A fitted model's guesses for possibly hypothetical materials (not simulated directly):

* Al0.6Zr0.4O1.03N0.44–GaN interface: ML-r2SCAN with hybrid band edges (remark: a learned potential made the glass; this method failed a lab check) electron barrier 1.3 eV
* orthorhombic Ni8Cu3MnS12 (space group Fdd2, #43): ML-DFT (r2SCAN) plasma frequency 1.9 eV
* amorphous Si11S89: ML-r2SCAN+D3 (remark: a learned potential made the glass) formation energy -0.2 eV/atom
* Nb4ZnB2S (space group P-6m2): ML-hybrid DFT (HSE06) predicted band gap 0.0 eV
* trigonal Ir2Co2VAl (space group P-3m1, #164): ML-DFT (r2SCAN) bulk modulus 242 GPa
* Ge0.6Be0.4O1.6–GaN interface: ML-r2SCAN with hybrid band edges (remark: a learned potential made the glass; this method failed a lab check) electron barrier 1.5 eV
* TaGe2(10-10)/LaAsTe(001): ML-r2SCAN+rVV10 with HSE06 band edges (remark: this method failed a lab check) electron barrier 0.0 eV
* Pd2FeGe (space group Fm-3m), (210) surface: ML-RPBE work function 4.3 eV
* interface of In0.0625Al0.9375As with Si0.65625Ge0.25Sn0.09375, strained to Zn0.625Cd0.375Se (001): ML-HSE06+SOC (remark: this method failed a lab check) hole barrier from the first layer into the second -0.7 eV
* In0.3125Ga0.6875Sb/In0.125Al0.875As0.25P0.75 on In0.25Al0.75P(001): ML-HSE06+SOC (remark: this method failed a lab check) hole barrier from the first layer into the second 2.1 eV
* BaGa2O4 (space group P21/m): ML-DFT (r2SCAN) hole mass 2.1 m_e
* IrO2(110)/1L-HfSe2: ML-r2SCAN+rVV10 unrelaxed work of separation 0.4 J/m²